Estimated by a model fitted to DFT

Calculations on As at a site normally held by O with an interstitial Cu atom as its nearest neighbour in bixbyite In2O3 with ML-predicted HSE06 yield a Fermi-level-dependent binding energy at the host's own trapped hole's level of -2.69 eV. With estimated HSE06, we obtain for the first-neighbour pair formed by Ti substituting for W and Y occupying one W site in 2H-WS2 a complex binding energy for total charge 0 of 0.59 eV. With estimated HSE06, we obtain for the Ag_Si-As_Si complex in quartz (SiO2) (space group P3221) a fixed-charge binding energy (q = -2) of 3.2 eV. With ML-predicted HSE06, we obtain for a silicon vacancy next to interstitial carbon in c-Si a binding energy of the +1 complex of 3.17 eV. With surrogate HSE06, we obtain for a nearest-neighbor pair of an iron interstitial and tantalum in place of one hafnium atom in polar orthorhombic HfO2 an energy gain upon Ta_Hf(-1) + Fe_i(0) → Ta_Hf–Fe_i(-1) of 0.67 eV. Calculations on an interstitial Mn atom directly beside the Sc-on-Al substitution in wurtzite AlN (space group P63mc) with ML-estimated HSE06 yield a binding energy for all-neutral constituents of 0.43 eV. Calculations on sulfur at a nitrogen site next to an extra, interstitial beryllium atom in bulk hexagonal BN with ML-predicted HSE06 yield a pair binding energy at total charge -1 of 0.91 eV. Calculations on I on Si's site next to vanadium (V, which isn't a vacancy) on Si's site in 4H-SiC (space group P63mc) with surrogate hybrid DFT (HSE06) yield an Eb (positive = bound) for neutral defects of 1.24 eV. With surrogate HSE06, we obtain for the Ba_Ge-Si_Ge complex in rutile GeO2 a binding energy (positive if they attract) (between neutral defects) of 0.65 eV. With ML-HSE06, we obtain for a complex of a H atom at an interstitial site and a W_i interstitial in 2H-WSe2 a binding energy of the complex formed via H_i(0) + W_i(+1) → H_i–W_i(+1) of 0.87 eV. Calculations on the C_i-Li_i pair in β-Ga2O3 (space group C2/m) with ML-estimated HSE06 yield a binding energy (positive if they attract) (Fermi level at mid-gap) of -0.45 eV. Calculations on the As_O-Re_Sr complex in tetragonal SrTiO3 with ML-predicted HSE06 yield a binding energy at E_F = the host's own trapped hole's level of -2.06 eV. With ML-HSE06, we obtain for Na on In's site next to Sc on Zn's site in InGaZnO4 (space group P2/m) (an ordered alloy) a binding energy for all-neutral constituents of 2.84 eV. With ML-predicted HSE06, we obtain for one H atom in an interstitial position and Na at an interstitial site side by side in monoclinic ZrO2 (space group P21/c) an energy gain upon H_i(+1) + Na_i(+1) → H_i–Na_i(+2) of -0.04 eV. With surrogate HSE06, we obtain for Li on the Ga sublattice directly beside a single Sn atom replacing Ga in wurtzite GaN a binding energy (positive if they attract) (Li_Ga(0) + Sn_Ga(+1) → Li_Ga–Sn_Ga(+1)) of 0.26 eV. With ML-predicted HSE06, we obtain for the P-on-As substitution in the first coordination shell of the Ag_Ga substitutional defect in zinc-blende GaAs a binding energy in the neutral charge state of 0.27 eV.